{"compound": "Ba3Rh3Zn", "space_group": "#63", "method": "ML-DFT (r2SCAN)", "ρλ [×10⁻¹⁶ Ω m²]": 32.2}
{"compound": "Mg7Ga3Sn2Rh2Au2", "space_group": "#65", "method": "ML-DFT (r2SCAN)", "ρλ [×10⁻¹⁶ Ω m²]": 18.2}
{"compound": "La6IrSe3S2", "space_group": "C2/m", "method": "ML-r2SCAN+rVV10", "ρλ [×10⁻¹⁶ Ω m²]": 32.6}
{"compound": "InPtAg", "space_group": "#62", "method": "ML-DFT (r2SCAN)", "ρλ [×10⁻¹⁶ Ω m²]": 12.3}
{"compound": "BaYAgSn", "space_group": "F-43m", "method": "ML-DFT (r2SCAN)", "ρλ [×10⁻¹⁶ Ω m²]": 34.0}
{"compound": "HfPd6Cu5", "space_group": "Cmmm", "method": "ML-DFT (r2SCAN)", "ρλ [×10⁻¹⁶ Ω m²]": 15.8}
{"compound": "LiAu4", "space_group": "C2/m", "method": "ML-DFT (r2SCAN)", "ρλ [×10⁻¹⁶ Ω m²]": 12.2}
{"compound": "Sr15Ca2Si6Sn4", "space_group": "#156", "method": "ML-DFT (r2SCAN)", "ρλ [×10⁻¹⁶ Ω m²]": 191}
{"compound": "TaNi2Te2S", "space_group": "#11", "method": "ML-r2SCAN+rVV10", "ρλ [×10⁻¹⁶ Ω m²]": 36.3}
{"compound": "Sr3Ga4Ir4", "space_group": "#12", "method": "ML-DFT (r2SCAN)", "ρλ [×10⁻¹⁶ Ω m²]": 27.4}
{"compound": "LaMnV10Hg2", "space_group": "#123", "method": "ML-DFT (r2SCAN)", "ρλ [×10⁻¹⁶ Ω m²]": 22.9}
{"compound": "PdGa2In", "space_group": "Cmcm", "method": "ML-DFT (r2SCAN)", "ρλ [×10⁻¹⁶ Ω m²]": 13.6}
{"compound": "ZrCuGeSi", "space_group": "#189", "method": "ML-DFT (r2SCAN)", "ρλ [×10⁻¹⁶ Ω m²]": 18.0}
{"compound": "Ti4CrN3", "space_group": "P63/mmc", "method": "ML-DFT (r2SCAN)", "ρλ [×10⁻¹⁶ Ω m²]": 21.5}
{"compound": "Y8InCu4Ag", "space_group": "#67", "method": "ML-DFT (r2SCAN)", "ρλ [×10⁻¹⁶ Ω m²]": 28.7}
{"compound": "Zr5RhIn4", "space_group": "P4/mmm", "method": "ML-DFT (r2SCAN)", "ρλ [×10⁻¹⁶ Ω m²]": 15.5}